Calculated results with some random noise added

monoclinic HfO2, Al_Hf-Lu_Hf pair by approximate HSE06 (remark: the host may rearrange around Al_Hf–Lu_Hf(0)) -> neutral complex dissociation energy 1.08 eV
β-Ga2O3, vacant O site next to a V_O vacancy by approximate HSE06 -> binding energy with the Fermi level at the conduction band's bottom 0.41 eV
InGaZnO4 (space group P2/m), empty Ga lattice site as a nearest neighbour of Sn occupying one Ga site, an ordered alloy by approximate HSE06 (remark: the host may rearrange around Sn_Ga–v_Ga(+1); the host may rearrange around v_Ga(0); v_Ga can rearrange into a lower defect) -> binding energy (positive if they attract) (Fermi level at the valence band's top) 0.57 eV
monoclinic ZrO2, nitrogen in place of one oxygen atom beside substitutional germanium on the zirconium sublattice by approximate HSE06 (remark: the host may rearrange around Ge_Zr–N_O(+7); Ge_Zr–N_O(+7) may not be converged) -> binding energy (positive if they attract) (Ge_Zr(+1) + N_O(+5) + h⁺ → Ge_Zr–N_O(+7)) 1.64 eV
rhombohedral perovskite LaAlO3, N atom occupying an O site beside Mg substituting for Al by approximate HSE06 (remark: Mg_Al–N_O(0) is lower with its parts further apart) -> binding energy with pair and constituents neutral 1.23 eV
hexagonal La2O3, N on the O site beside a F_O substitution by approximate HSE06 (remark: the host may rearrange around F_O–N_O(+6); F_O–N_O(+6) may not be converged; the host may rearrange around N_O(+5); N_O(+5) may not be converged) -> charge-conserving binding energy for F_O(+1) + N_O(+5) → F_O–N_O(+6) -0.75 eV
Si-I, zinc replacing a silicon atom paired with interstitial cobalt by approximate HSE06 -> binding energy, neutral complex from neutral partners 1.56 eV
antiferrodistortive SrTiO3, Al on the Ti site paired with a Sc atom occupying a Ti site by approximate HSE06 (remark: sensitive to the host's soft mode; the perfect host can distort, which the reference lacks; the host may rearrange around Al_Ti–Sc_Ti(0)) -> binding energy (attraction positive) for Al_Ti(+1) + Sc_Ti(-1) → Al_Ti–Sc_Ti(0) 0.2 eV
rutile TiO2, one F atom in place of a host O atom with a single F atom replacing O as its nearest neighbour by approximate HSE06 (remark: sensitive to the host's soft mode) -> defect-pair binding energy for F_O(0) + F_O(0) → F_O–F_O(0) -0.08 eV
α-Al2O3, Mg occupying one Al site as a nearest neighbour of C substituting for Al by approximate HSE06 (remark: C_Al–Mg_Al(-5) has rearranged away from the named sites; the host may rearrange around C_Al–Mg_Al(-5); some electrons of C_Al–Mg_Al(-5) may be the host's own; C_Al–Mg_Al(-5) may not be converged; the host may rearrange around C_Al(-3)) -> binding energy (positive if they attract) (C_Al(-3) + Mg_Al(-1) + e⁻ → C_Al–Mg_Al(-5)) 0.01 eV
wurtzite GaN, Al on the Ga sublattice directly beside Sc on the Ga sublattice by approximate HSE06 -> E_B (neutral) 0.35 eV
4H-SiC, first-neighbour pair formed by Ga occupying one Si site and the H_i defect by approximate HSE06 -> binding energy (positive if they attract) (Ga_Si(-1) + H_i(-1) → Ga_Si–H_i(-2)) -0.44 eV
wurtzite AlN, Hf on Al's site next to Y on Al's site by approximate HSE06 -> reaction energy gain for Hf_Al(0) + Y_Al(0) → Hf_Al–Y_Al(0) 0.33 eV
B4 ZnO, Li on the Zn sublattice and S at a site normally held by O on neighbouring sites by approximate HSE06 (remark: a level of Li_Zn(0) may be missing; Li_Zn probably holds its hole too weakly here) -> binding energy of the neutral pair 0.6 eV
HfZrO4 (space group Pc), substitutional C on the O sublattice next to an Y_Zr substitution, an ordered alloy by approximate HSE06 (remark: C_O–Y_Zr(+5) has rearranged away from the named sites; C_O–Y_Zr(+5) may not be converged; the host may rearrange around C_O(+6); C_O(+6) may not be converged) -> pair binding energy (C_O(+6) + Y_Zr(-1) → C_O–Y_Zr(+5)) 0.95 eV
In0.5Ga0.5As, with In and Ga in alternate (001) planes (the real alloy is mostly random), missing In atom beside Be on the Ga site by approximate HSE06 (remark: Be_Ga–v_In(0) can rearrange into a lower defect; the host may rearrange around Be_Ga–v_In(0); Be_Ga–v_In can rearrange into a lower defect; v_In can rearrange into a lower defect) -> binding energy for Be_Ga(-1) + v_In(0) + h⁺ → Be_Ga–v_In(0) 0.69 eV